Surrogate-model predictions

ML-estimated r2SCAN+rVV10 run on silver (110)/titanium diboride (10-11) stack finished: work of separation = 2.18 J/m²
ML-estimated r2SCAN+rVV10 run on molybdenum monocarbide (10-10)/holmium (10-10) stack finished: work of separation = 4.37 J/m²
ML-estimated r2SCAN+rVV10 run on TiAl(101) on W2B(101) (CuAl2 structure) (remark: this method has passed no lab check, and failed one on pairs that react) finished: work of separation = 4.47 J/m²
ML-estimated r2SCAN+rVV10 run on LaMg3 (100)/iridium (100) stack finished: work of separation = 4.28 J/m²
ML-estimated r2SCAN+rVV10 run on PaIr3 (111)/TiAlN2 (110) [rock salt (100)] stack finished: work of separation = 2.64 J/m²
ML-estimated r2SCAN+rVV10 run on P42/nmc HfO2(101) on R-3m Sb2Te2Se(0001) finished: work of separation = 0.35 J/m²
ML-estimated r2SCAN+rVV10 run on tungsten carbide (10-11)/silver(III) oxide (010) stack (remark: this method failed a lab check: work of separation) finished: work of separation = 7.81 J/m²
ML-estimated r2SCAN+rVV10 run on LuPd (100)/aluminum (110) stack finished: work of separation = 2.9 J/m²
ML-estimated r2SCAN+rVV10 run on platinum monogermanide (101)/Ag2BaSnS4 (100) stack (remark: this method failed a lab check: work of separation) finished: work of separation = 1.03 J/m²
ML-estimated r2SCAN+rVV10 run on dihafnium silicide (211)/scandium monosilicide (010) stack finished: work of separation = 2.92 J/m²
ML-estimated r2SCAN+rVV10 run on silver copper sulfide (010)/arsenic trisulfide (010) stack finished: work of separation = 0.26 J/m²
ML-estimated r2SCAN+rVV10 run on tungsten disilicide (001)/tantalum diboride (0001) stack finished: work of separation = 4.63 J/m²
ML-estimated r2SCAN+rVV10 run on hafnium disilicide (010)/titanium trialuminide (112) stack finished: work of separation = 3.61 J/m²
ML-estimated r2SCAN+rVV10 run on P4/mmm MnPd(110) on Cmcm ZrGe2(010) finished: work of separation = 2.95 J/m²
ML-estimated r2SCAN+rVV10 run on cesium fluoride (100)/Mg3NF3 (100) stack finished: work of separation = 1.43 J/m²
ML-estimated r2SCAN+rVV10 run on potassium (110)–Ti-terminated pentatitanium trisilicide (10−11) (Mn5Si3 type) interface (remark: this method has passed no lab check, and failed one on pairs that react) finished: work of separation = 0.91 J/m²
ML-estimated r2SCAN+rVV10 run on copper (100)/CaGe2O5 (10-1) stack (remark: this method failed a lab check: work of separation) finished: work of separation = 1.53 J/m²
ML-estimated r2SCAN+rVV10 run on Cmcm SrSn(010) on P6/mmm MgB2(10-11) finished: work of separation = 1 J/m²
ML-estimated r2SCAN+rVV10 run on LiZn (111)/PdCu3 (110) stack finished: work of separation = 2.88 J/m²
ML-estimated r2SCAN+rVV10 run on hexagonal niobium nitride (10-10)/GeAsSe (001) stack (remark: this method failed a lab check: work of separation) finished: work of separation = 0.3 J/m²
ML-estimated r2SCAN+rVV10 run on tribarium silicate (001)/KPrO2 (10-14) stack finished: work of separation = 0.87 J/m²
ML-estimated r2SCAN+rVV10 run on La10Si8O3 (10-10)/monoclinic molybdenum dioxide (10-1) stack finished: work of separation = 2.05 J/m²
ML-estimated r2SCAN+rVV10 run on ruthenium diboride (001)/pentamolybdenum trisilicide (110) stack finished: work of separation = 4.84 J/m²
ML-estimated r2SCAN+rVV10 run on beryllium (0001)–titanium nitride (001) (rock salt type) interface (remark: this method has passed no lab check, and failed one on pairs that react) finished: work of separation = 1.69 J/m²
ML-estimated r2SCAN+rVV10 run on tungsten (110)–potassium tantalate (110) (cubic perovskite type) interface (remark: this method failed a lab check: a work of adhesion's change between two substrates) finished: work of separation = 1.65 J/m²
ML-estimated r2SCAN+rVV10 run on copper (001)–zinc metatitanate (0001) (ilmenite type) interface (remark: this method failed a lab check: a work of adhesion's change between two substrates) finished: work of separation = 1.26 J/m²
ML-estimated r2SCAN+rVV10 run on tantalum hemicarbide (0001)/neodymium oxyselenide (0001) stack (remark: this method failed a lab check: work of separation) finished: work of separation = 2.11 J/m²
ML-estimated r2SCAN+rVV10 run on Ag3Sn (100)/Ti6Ge5 (110) stack finished: work of separation = 2.13 J/m²
ML-estimated r2SCAN+rVV10 run on P41212 SiO2(001) on P2/c ScNbO4(010) finished: work of separation = 2.7 J/m²
ML-estimated r2SCAN+rVV10 run on SrPd5 (0001)/calcium hydride bromide (001) stack (remark: this method failed a lab check: work of separation) finished: work of separation = 0.56 J/m²
ML-estimated r2SCAN+rVV10 run on barium orthoplumbate (110)/cadmium germanium arsenide (101) stack finished: work of separation = 0.66 J/m²
ML-estimated r2SCAN+rVV10 run on hexagonal molybdenum ditelluride (0001)/barium chloride (100) stack finished: work of separation = 0.21 J/m²